Estimates for ideal, clean interfaces

CsCl-type ErMg (111)/α-Ga (100) interface by ML-estimated r2SCAN+rVV10 -> work of separation 2.61 J/m2
body-centered cubic V (110)/rhombohedral RbLuSe2 (10-14) interface by ML-estimated r2SCAN+rVV10 (remark: this method failed a lab check: work of separation) -> work of separation 1.38 J/m2
trigonal SiTe2 (10-10)/tetragonal Dy2O2Te (101) interface by ML-estimated r2SCAN+rVV10 (remark: this method failed a lab check: work of separation) -> work of separation 0.58 J/m2
cuprite Cu2O (111)/cubic Cs2GeF6 (111) interface by ML-estimated r2SCAN+rVV10 -> work of separation 0.33 J/m2
orthorhombic GeS (100)/cubic Rb2S (111) interface by ML-estimated r2SCAN+rVV10 -> work of separation 0.26 J/m2
orthorhombic Pd2B (110)/4H-CdBr2 (0001) [4H polytype] interface by ML-estimated r2SCAN+rVV10 (remark: this method failed a lab check: work of separation) -> work of separation 0.52 J/m2
I-43d Y2C3(100) on P-4m2 AlGaAs2(112) [zincblende (110)] by ML-estimated r2SCAN+rVV10 (remark: this method failed a lab check: work of separation) -> work of separation 1.41 J/m2
tetragonal Mo5Ge3 (110)/orthorhombic Al2TiO5 (010) interface by ML-estimated r2SCAN+rVV10 (remark: this method failed a lab check: work of separation) -> work of separation 1.31 J/m2